Machine-learning estimates, not calculations

hexagonal Mo2GaC (0001)/trigonal CaO2H2 (0001) junction by surrogate r2SCAN+rVV10 (remark: this method failed a lab check: work of separation) => work of separation 0.7 J/m²
I41/amd Sn(110) on R-3m NaErS2(0001) by surrogate r2SCAN+rVV10 (remark: this method failed a lab check: work of separation) => work of separation 0.3 J/m²
cubic lanthanum monosulfide (100)/tetragonal VNi3 (112) junction by surrogate r2SCAN+rVV10 => work of separation 2.5 J/m²
P-31m Li2ZrF6(10-10) on P-3c1 Mg4Ta2O9(0001) by surrogate r2SCAN+rVV10 => work of separation 0.9 J/m²
R-3 NiTiO3(0001) on Fm-3m CaF2(111) by surrogate r2SCAN+rVV10 => work of separation 0.8 J/m²
hexagonal niobium diselenide (0001)/bcc molybdenum (100) junction by surrogate r2SCAN+rVV10 => work of separation 2.7 J/m²
tetragonal titanium aluminide (001)/orthorhombic lead(II) oxide (100) junction by surrogate r2SCAN+rVV10 (remark: this method failed a lab check: work of separation) => work of separation 1.3 J/m²
aluminum (111)/yttrium orthovanadate (100) interface by surrogate r2SCAN+rVV10 (remark: this method failed a lab check: a work of adhesion's change between two substrates) => work of separation 0.9 J/m²